Values estimated by a neural network for real and hypothetical materials (not simulated directly)

When tetragonal MnCu4Se5 [#82] is calculated with ML-r²SCAN+rVV10, quasi-harmonic to first order, the r2SCAN-calculated average linear thermal expansivity at T = 300 K is 9 ppm/°C.
We ran ML-r²SCAN on monoclinic Al2InFe15B2Te4 [#6] and found that its orientation-averaged linear expansion coefficient α(300 K) is 14 ppm/°C.
We ran ML-r²SCAN, quasi-harmonic to first order on monoclinic NiRu3PtW4 [#8] and found that its r2SCAN-calculated average linear thermal expansivity at T = 300 K is 6 ppm/°C.
When trigonal Ti2Zn9Ga5C4 [#162] is calculated with ML-r²SCAN, quasi-harmonic to first order, the r2SCAN-calculated average linear thermal expansivity at T = 300 K is 15 ppm/°C.
When NiZn2 [Immm] is calculated with ML-r²SCAN, quasi-harmonic to first order, the r2SCAN-calculated average linear thermal expansivity at T = 300 K is 16 ppm/°C.
When monoclinic Bi2(SO3)2(SO4) [#15] is calculated with ML-r²SCAN, the orientation-averaged linear expansion coefficient α(300 K) is 15 ppm/°C.
When hexagonal ordered SrNiAs0.5P0.5 [#187] is calculated with ML-r²SCAN, quasi-harmonic to first order, the r2SCAN-calculated average linear thermal expansivity at T = 300 K is 13 ppm/°C.
We ran ML-r²SCAN on orthorhombic LaCu3O6 [#66] and found that its orientation-averaged linear expansion coefficient α(300 K) is 6 ppm/°C.
We ran ML-r²SCAN, quasi-harmonic to first order on tetragonal Mn3Ag2 [#123] and found that its r2SCAN-calculated average linear thermal expansivity at T = 300 K is 17 ppm/°C.
When orthorhombic Gd3AlS6 [#36] is calculated with ML-r²SCAN, the orientation-averaged linear expansion coefficient α(300 K) is 10 ppm/°C.
When tetragonal La2MgS3O3 [#136] is calculated with ML-r²SCAN, the orientation-averaged linear expansion coefficient α(300 K) is 11 ppm/°C.
We ran ML-r²SCAN on Ta3V3AgPtC2 [Cmcm] and found that its orientation-averaged linear expansion coefficient α(300 K) is 7 ppm/°C.